ML-r2SCAN predicts that Y6SeS5 (space group C2/m) has a formation energy of -2.24 eV per atom.
ML-r2SCAN+U gives K6Cr3Sn2F20 (space group P21/c) a hole mass of 28.0 m_e.
ML-r2SCAN predicts that VBaPtZn (space group P4mm) has a plasma frequency of 2.90 eV.
ML-HSE06 gives Cu13MoSi3S16 (space group P4/m) an estimated band gap of 0.36 eV.
ML-r2SCAN with HSE06 band edges predicts that Mg at the In position in Sr2InTaO6 (space group C2/m) (remark: further charges may be stable) has a transition level above valence band (0/-1) of 0.97 eV.
ML-r2SCAN gives amorphous HfSiO4 with a Ti3Os overlayer (remark: a learned potential made the glass) a unrelaxed work of separation of 2.86 J/m².
an ML model of a learned potential gives Si28.9Sc10.2O36.5N24.4 glass a density of 2.93 g/cm³.
ML-r2SCAN+rVV10 with HSE06 band edges gives the monolayer ZrNCl/VN(100) interface (remark: this method failed a lab check) an electron barrier of 0.09 eV.